The numbers that follow are not calculations or measurements: all are machine-learned estimates of what the specified method would give. Some random noise has been added.

Turning to a defect pair in SiGe, ordered as zinc blende (the real alloy is random) with C on the Ge sublattice next to Hf occupying one Ge site, the ML-estimated HSE06 binding energy (neutral pair relative to its separate neutral parts, positive if bound) amounts to 0.66 eV.
For the defect-pair binding energy (all species neutral, positive for attraction) of one Sn atom in place of a host Si atom and Te on a host lattice site on neighbouring sites in silicon, ML-estimated HSE06 yields 1.0 eV.
For reference, the ML-estimated HSE06 neutral-pair binding energy for a complex of a single Cr atom replacing Ge and an extra Pt atom between lattice sites at nearest-neighbour separation in germanium is 1.52 eV.
We consider SiGe (F-43m) with the Fe interstitial sitting right next to interstitial vanadium (remark: all defects neutral), for which the ML-estimated HSE06 binding energy is 1.4 eV.
Within ML-estimated HSE06, the binding energy of the added interstitial for an extra Zr atom between lattice sites attached to a single InV defect in germanium (remark: all defects neutral) comes to 2.5 eV.
If ML-estimated HSE06 is used for the H interstitial immediately neighbouring the Fe_Ge substitutional defect in germanium, the resulting neutral binding energy (referenced to the two isolated neutral defects, positive if pairing is favoured) is 1.9 eV.
At the ML-estimated HSE06 level, the trapping energy (energy released when the neutral cluster binds one more neutral interstitial) for one Co atom in an interstitial position attached to a vacancy with one S on neighbouring lattice sites in germanium is about 3.0 eV.
For one W atom in place of a host Ge atom directly beside a single Be atom replacing Ge in SiGe, ordered as zinc blende (the real alloy is random), the defect binding energy (pair and separate parts all uncharged, positive means bound) expected from ML-estimated HSE06 is about 0.3 eV.
Estimated binding energy (separated minus paired, all defects neutral) for a defect pair in SiGe, ordered as zinc blende (the real alloy is random) with In at a site normally held by Si next to Cr on the Si sublattice (ML-estimated HSE06): 0.2 eV.
For the nearest-neighbour configuration of Se on a host lattice site and a single Au interstitial in Ge, the defect-pair binding energy (all species neutral, positive for attraction) expected from ML-estimated HSE06 is about 2.1 eV.
According to ML-estimated HSE06, the total binding energy (fully separated minus clustered, neutral charge states throughout) for a cluster of two Se and one In substituted next to a vacancy in Si equals about 7.17 eV.
With the ML-estimated HSE06 functional, the pair binding energy for In on a host lattice site directly beside an extra Ni atom between lattice sites in Si (Fd-3m) (remark: all defects neutral) works out to 1.47 eV.
Modelling the Ni_Ge substitutional defect next to Pt at a site normally held by Ge in SiGe, ordered as zinc blende (the real alloy is random) with ML-estimated HSE06, one finds that the neutral-state binding energy is about -0.03 eV.
Turning to C at a site normally held by Si and the Co-on-Si substitution side by side in Si (Fd-3m), the ML-estimated HSE06 binding energy (drop in energy from two distant neutral defects to one neutral pair) amounts to about 0.45 eV.
